WO₃(−101) (monoclinic tungsten trioxide structure) with a Zn(0001) overlayer | ML-r2SCAN+rVV10 with HSE06 band edges | n-type SBH: 0.11 eV
rhombohedral MgTi₂Pd₄Zn in R-3m, #166 | ML-DFT-r2SCAN | unscreened plasma frequency: 4.09 eV
FeAl15Si16O48 in P312 | ML-DFT-r2SCAN | elastic shear modulus: 98 GPa
tetragonal La₁₆RuPd₃₁B₃₂C₁₆ in I-42m, #121 | ML-DFT-r2SCAN | bulk modulus K: 170 GPa
β-Al0.5In0.25Ga1.25O3/β-Al1.5Ga0.5O3 on β-Al1.25In0.5Y0.25O3(−201) | an ML model of a dielectric-dependent hybrid + SOC (remark: this method failed a lab check) | Ec(β-Al₁.₅Ga₀.₅O₃) - Ec(β-Al₀.₅In₀.₂₅Ga₁.₂₅O₃): 0.89 eV
orthorhombic NiGe(101) on top of zircon-type CaCrO₄(100) | ML-r2SCAN+rVV10 with HSE06 band edges (remark: this method failed a lab check) | n-type SBH: 0.26 eV
a-Al₀.₄₈Si₀.₃₄B₀.₁₈O₀.₆₄N₀.₆₉ | ML-r2SCAN+rVV10 (remark: a learned potential made the glass) | Young's modulus of elasticity: 171 GPa
monoclinic Fe₂Ni₂BAs₂ in Pm, #6 | ML-DFT-r2SCAN | bulk modulus K: 137 GPa
rhombohedral Hf₂₈N₂₉ in R-3m, #166, (10-14) surface plane | ML-DFT-r2SCAN | E_surf: 2.02 J m⁻²
cubic ThCo₂ in Fd-3m, #227 | ML-DFT-r2SCAN | predicted energy gap: 0.00 eV
tetragonal K₂Si₂BiSb in P4/nmm, #129 | ML-r2SCAN+rVV10 | predicted energy gap: 0.73 eV
MgSe2 in P-31c, (10-12) surface, from the bulk band edges | ML-DFT-HSE06 | VBM depth below vacuum: 5.91 eV
cubic LaTe(100) on top of InSe(0001) [P-6m2] | ML-r2SCAN+rVV10 with HSE06 band edges (remark: this method failed a lab check) | n-type SBH: 0.11 eV
monolayer PdSe2 on Cu(100) | ML-r2SCAN+rVV10 with HSE06 band edges (remark: this method failed a lab check) | n-type SBH: 0.89 eV
trigonal FeAg₆Bi₂Pb₂ in P3m1, #156 | ML-DFT-r2SCAN | heat of formation: 0.14 eV/atom
Fm-3m MgSe(100) on Cmcm Sr3Sn2O7(100) | ML-r2SCAN+rVV10 with HSE06 band edges | Ev(MgSe) - Ev(Sr₃Sn₂O₇): 2.42 eV
monoclinic Sr₈In₃CuIr₄ in P2/m, #10 | ML-DFT-r2SCAN | elastic shear modulus: 17.1 GPa
orthorhombic C₂Rb₂O₄ in Pbca, #61 | ML-DFT-HSE06 | predicted energy gap: 5.74 eV
monoclinic GeSe₂ in P2₁/c, #14, palladium substitutional on germanium (Pd_{Ge}) | ML-r2SCAN+rVV10 with HSE06 band edges (remark: further charges may be stable) | acceptor level (-1/0) above Ev: 1.37 eV
a-Ge₁₁Te₃₉Se₅₀ (at.%) | ML-r2SCAN+rVV10 (remark: a learned potential made the glass) | Young's modulus of elasticity: 16.1 GPa
tetragonal Rb₂InGaHgTe₅S₄ in I-4, #82 | ML-GW (G0W0@r2SCAN) | predicted energy gap: 2.58 eV
MnNiSi2O8 in I-4m2 | ML-DFT-HSE06 | predicted energy gap: 0.60 eV
a-Ge₆Sb₈Te₇₀S₁₆ (at.%) | ML-r2SCAN+rVV10 (remark: a learned potential made the glass) | Young's modulus of elasticity: 19.3 GPa
cubic CaMo₂O₄ in Fd-3m, #227 | ML-r2SCAN+U | elastic shear modulus: 23.1 GPa